Calculated results with some random noise added

With approximate hybrid DFT (HSE06), we obtain for a phosphorus–beryllium defect pair (P_C–Be_C) in cubic C (Fd-3m, no. 227) an association energy (> 0 is attractive) for (Be_C-P_C)^{0} from Be_C^{-} + P_C^{+} of 1.8 eV. With approximate hybrid DFT (HSE06), we obtain for Ga on Si's site next to interstitial C in diamond cubic Si (Fd-3m) (remark: the host may rearrange around Ga_Si–C_i(+1)) an association energy (> 0 is attractive) for (Ga_Si-C_i)^{+} from Ga_Si^{-} + C_i^{+} + h⁺ of 1.35 eV.